However they are worded, all statements below give machine-learned estimates of the named method's results, not calculations or measurements. Some random noise has been added.

The estimated r2SCAN functional places the relaxed work of separation (impurity left on the energetically preferred surface) for the Cu(001)/SnO(001) (litharge structure) junction incorporating O at a dose of 7.0e14 cm^-2 (remark: not checked against measurements) at 1.2 J/m².
For reference, the estimated r2SCAN+rVV10 relaxed work of adhesion for Pd(111) on ZrO2(001) (tetragonal zirconia structure) with Cl at a coverage of 0.92 ML between them (remark: this method failed a lab check: a work of adhesion's change between two substrates) is about 0.7 J/m².
Question: For Fe(110) in contact with rock salt-type NaCl(110) across an interface containing 6.1 atoms of S per square nanometre (remark: not checked against measurements), what is the work of adhesion (energy per area to part the interface into relaxed surfaces, leaving the impurity where the energy is lower) in estimated r2SCAN? Answer: 0.0 J/m2.
In the estimated r2SCAN description of the Ti(0001)/HfC(001) (rock salt structure) boundary decorated with 5.6e14 atoms/cm² of N (remark: not checked against measurements), the relaxed work of separation is 2.3 J/m2.
Going by estimated r2SCAN+rVV10, the relaxed adhesion energy (work per area to split the interface, minimized over which surface keeps the impurity) for Pt(001) on PtCoO2(11-20) (delafossite structure) with Si at 0.91 monolayer coverage between them (remark: this method has passed no lab check, and failed one on pairs that react) should be 2.8 J/m².
Here the relaxed work of separation (impurity left on the energetically preferred surface) for Pb(001) on NiSi(111) (MnP structure) with 9.7e14 atoms/cm² of O between them (remark: not checked against measurements) is given by estimated r2SCAN as 0.09 J/m².
The estimated r2SCAN value of the separation energy per unit area (after relaxation, impurity kept on the side that minimizes the energy) for the Pb(001)/TiO2-ended SrTiO3(001) (cubic perovskite structure) stack with 7.4 atoms of O per square nanometre between the layers (remark: not checked against measurements) is 0.3 J/m².
The estimated r2SCAN+rVV10 prediction for the relaxed separation work (lower of the values for leaving the impurity on the film or on the substrate) of the Ir(111)/Al-ended Ti3AlC2(0001) (312 MAX structure) boundary decorated with 5.3e14 O atoms per square centimetre (remark: this method has passed no lab check, and failed one on pairs that react) is about 4.3 J/m².
Modelling the Mo(110)/polar orthorhombic hafnia-type HfO2(100) interface after the addition of 11.9 F atoms per square nanometre (remark: not checked against measurements) with estimated r2SCAN, one finds that the relaxed separation work (lower of the values for leaving the impurity on the film or on the substrate) is 0.78 J/m².
Estimated r2SCAN+rVV10 interfacial work of separation (both surfaces relaxed, impurity retained by the one that binds it more strongly) for Os(0001) on W-ended tungsten carbide-type WC(0001) with N at 2/3 monolayer coverage where the two meet (remark: this method has passed no lab check, and failed one on pairs that react): 3.3 J/m².
With the estimated r2SCAN+rVV10 functional, the impurity-modified work of separation for the NiAl(110)/molybdenum disilicide-type MoSi2(001) junction incorporating B at an areal density of 6.5 nm^-2 (remark: this method has passed no lab check, and failed one on pairs that react) works out to 3.24 J/m2.
The estimated r2SCAN result for the relaxed work of separation (impurity left on the energetically preferred surface) of the Ag(111)/ZrO2(111) (baddeleyite structure) interface with S at a coverage of 0.43 ML (remark: not checked against measurements) is about 0.2 J/m².
The short answer is that the estimated r2SCAN+rVV10 relaxed separation work for the Sb(0001)/AlN(11-20) (wurtzite structure) interface with Cl at a coverage of 0.71 ML (remark: this method failed its lab check) is 0.63 J/m².
Within the estimated r2SCAN approximation, the relaxed separation energy per unit area for the Sn(100)/rock salt-type SrO(110) stack with S at a coverage of 1 ML between the layers (remark: not checked against measurements) takes the value 0.89 J/m2.
